These calculated values have been blurred a little, so none is exact

According to approximate HSE06, C on Si's site next to Ge on Si's site in beta-Si3N4 (P63/m) has a binding energy evaluated at mid-gap of 0.07 eV.

According to approximate HSE06, the nearest-neighbour pair of B occupying one Si site and Al substituting for Si in α-quartz SiO2 (remark: the host may rearrange around Al_Si–B_Si(0)) has a binding energy of the neutral pair of 1 eV.

At the approximate HSE06 level, a nearest-neighbor pair of an extra, interstitial F atom and Lu at a Hf site in monoclinic HfO2 (P21/c) (remark: the host may rearrange around Lu_Hf–F_i(-1); Lu_Hf–F_i can rearrange into a lower defect; the host may rearrange around F_i(0); F_i can rearrange into a lower defect) shows a pair binding energy at total charge -1 of 0.19 eV.

At the approximate HSE06 level, substitutional Sn on the Zn site with one Li atom in place of a host Zn atom as its nearest neighbour in wurtzite ZnO (P63mc) (remark: Li_Zn probably holds its hole too weakly here) shows a reaction energy gain for Li_Zn(-1) + Sn_Zn(+2) → Li_Zn–Sn_Zn(+1) of 0.71 eV.

At the approximate HSE06 level, a complex of B on the Si site and a missing Si atom in 3C-SiC (remark: B_Si–v_Si can rearrange into a lower defect; v_Si can rearrange into a lower defect) shows a binding energy (positive if they attract) (B_Si(-1) + v_Si(0) → B_Si–v_Si(-1)) of 0.3 eV.

According to approximate HSE06, Zn on Ga's site next to Zn on Ga's site in InGaZnO4 (P2/m) (an ordered alloy) has a binding energy (positive if they attract) (between neutral defects) of 0.29 eV.

At the approximate HSE06 level, a nearest-neighbor pair of a vacancy on the N site and Si replacing an Al atom in wurtzite AlN (P63mc) shows a fixed-charge binding energy (q = -1) of 1.75 eV.

At the approximate HSE06 level, a nearest-neighbor pair of a V_O vacancy and Mg substituting for Sc in bixbyite Sc2O3 shows a fixed-charge binding energy for Mg_Sc(-1) + v_O(0) → Mg_Sc–v_O(-1) of -0.05 eV.

At the approximate HSE06 level, the Al_Si-Si_i complex in diamond cubic Si (Fd-3m) (remark: Al_Si–Si_i(+1) has rearranged away from the named sites) shows a binding energy of the complex formed via Al_Si(-1) + Si_i(+2) → Al_Si–Si_i(+1) of 1.89 eV.